The following values are all machine-learning estimates of the named functional's results, rather than calculations or measurements. Some random noise has been added.

Our ML-predicted DFT-HSE06 estimate of the binding energy E_b for neutral defects (energy released on pairing) for vanadium on the In site next to the W interstitial in cubic In2O3 is 1.7 eV.
What does ML-predicted DFT-HSE06 give for the binding energy for neutral defects (> 0 is attractive) of a B–O defect pair (B_i–O_N) in c-boron nitride? 0.6 eV.
Q: What is the ML-predicted DFT-HSE06 Eb (neutral pair from neutral constituents, positive if bound) for an antimony-on-oxygen substitution adjacent to a selenium-on-oxygen substitution in ordered Hf0.5Zr0.5O2 (No. 7, ordered alloy)? A: about 1.2 eV.
At the ML-predicted DFT-HSE06 level, the pair dissociation energy (energy needed to split the neutral pair into isolated neutral defects) for the P_Se substitutional defect paired with one niobium atom adsorbed on the sheet at nearest-neighbour distance in ML molybdenum diselenide is 1.1 eV.
The value we adopt for the ML-predicted DFT-HSE06 pairing energy (neutral pair from neutral constituents, positive if bound) of Ag on Ga's site next to Ti on Ga's site in wurtzite GaN (P63mc) is 3.24 eV.
With ML-predicted DFT-HSE06, the E_bind (neutral defects, > 0 is attractive) for the As-N pair (As_O–N_i) in zircon-type HfSiO4 is about 2.5 eV.
Within the ML-predicted DFT-HSE06 approximation, the binding energy (positive if they attract) (between neutral defects) for the Cl_O-Co_i associate in tetragonal SrTiO3 (I4/mcm) takes the value about 0.0 eV.
Method: ML-predicted DFT-HSE06; property: association energy (neutral pair from neutral constituents, positive = bound); structure: a magnesium dopant on a gallium site neighboring a bismuth dopant on a gallium site in zinc-blende GaAs; value: 1.9 eV.
The ML-predicted DFT-HSE06 functional places the binding energy of the complex (neutral defects, > 0 is attractive) for interstitial S adjacent to interstitial Co (S_i–Co_i) in 3C-SiC (No. 216) at 2.2 eV.
